Estimates from a network trained on simulations for materials that may not exist (not first-principles results).

Ni16Si7PoO32 (space group R3m, #160), T = 300 K by ML-r2SCAN+U -> heat-capacity-weighted anharmonic phonon linewidth as a percentage of frequency 1.27
GdLiBr4 (space group I41/a, #88), T = 300 K by ML-r²SCAN -> heat-capacity-weighted anharmonic phonon linewidth as a percentage of frequency 4.35
Ge4SiO4TeSe5 (space group C2221, #20), T = 300 K by ML-r²SCAN -> heat-capacity-weighted anharmonic phonon linewidth as a percentage of frequency 3.16
MgZnBeO3 (space group P21), at 300 K by ML-r2SCAN+U -> heat-capacity-weighted anharmonic phonon linewidth as a percentage of frequency 1.04